Estimates for ideal, clean interfaces

ML-predicted r²SCAN+rVV10 run on Im-3m Li(100) on Pm-3m Ca3PN(100) (remark: this method failed a lab check: work of separation) finished: work of separation = 1 J m-2
ML-predicted r²SCAN+rVV10 run on TiAl(101) on PtCoO2(11−20) (delafossite structure) (remark: this method has passed no lab check, and failed one on pairs that react) finished: work of separation = 4 J m-2
ML-predicted r²SCAN+rVV10 run on PtSn2 (110) grown on SiC (110) (F-43m) (remark: this method failed a lab check: work of separation) finished: work of separation = 2 J m-2
ML-predicted r²SCAN+rVV10 run on Ag3Sn (021) grown on TiRe (100) finished: work of separation = 3.5 J m-2
ML-predicted r²SCAN+rVV10 run on Pd7Se4 (010) grown on Nb3Si2 (100) finished: work of separation = 3.8 J m-2
ML-predicted r²SCAN+rVV10 run on BP (111)B grown on cubic GaN (110) finished: work of separation = 1.5 J m-2
ML-predicted r²SCAN+rVV10 run on Pm-3m TiRu(100) on Pmc21 ScAlN2(100) [wurtzite (11-20)] (remark: this method failed a lab check: work of separation) finished: work of separation = 2.8 J m-2
ML-predicted r²SCAN+rVV10 run on WN (10-10) grown on TiIr3 (111) finished: work of separation = 2.3 J m-2
ML-predicted r²SCAN+rVV10 run on Cmcm HfSi2(010) on Fm-3m SrTe(100) (remark: this method failed a lab check: work of separation) finished: work of separation = 0.7 J m-2
ML-predicted r²SCAN+rVV10 run on Pd (110) grown on Pd3Sn (100) finished: work of separation = 3.2 J m-2
ML-predicted r²SCAN+rVV10 run on CuS (0001) grown on rhombohedral Ga2O3 (0001) (remark: this method failed a lab check: work of separation) finished: work of separation = 1 J m-2
ML-predicted r²SCAN+rVV10 run on CaMg2As2 (10-11) grown on Sr2Sn (001) finished: work of separation = 0.8 J m-2